compound & symmetry & method & room-temperature resistivity [uOhm cm] \\
\hline
Hf8MnGa40Pt7 & Amm2 & ML-DFT (PBEsol) & 49 \\
TlSc17Tb7 & I4/m, no. 87 & ML-DFT (r2SCAN) & 179 \\
Zr2PS2 & R-3m, no. 166 & ML-DFT (r2SCAN) & 82 \\
Ni2NbBe13Sb2 & P63/mcm, no. 193 & ML-DFT (PBEsol) & 28 \\
Mn2InTiTe5 & P4/mmm & ML-DFT (r2SCAN) & 122 \\
SnPt2 & Pmmn, no. 59 & ML-DFT (r2SCAN) & 14 \\
Ti3ZrN3 & P4/mmm, no. 123 & ML-DFT (r2SCAN) & 42 \\
Al2ZnCuDy & I-4m2, no. 119 & ML-DFT (r2SCAN) & 10 \\
SnCu6Zn5 & P-3m1 & ML-DFT (r2SCAN) & 9 \\
Sc5RhHo & P4/mmm, no. 123 & ML-DFT (r2SCAN) & 94 \\
CrSrC & P4/nmm, no. 129 & ML-DFT (r2SCAN) & 30 \\
Co4NaS3 & P4/mmm, no. 123 & ML-DFT (r2SCAN) & 58 \\
Ag3Tl10BaF2 & P-3m1, no. 164 & ML-DFT (r2SCAN) & 62 \\
Li5MgSi & P4/mmm & ML-DFT (r2SCAN) & 16 \\
Co20Fe3Si6 & Fm-3m, no. 225 & ML-DFT (PBEsol) & 36 \\
BeTi4S2 & Cmcm, no. 63 & ML-DFT (r2SCAN) & 70 \\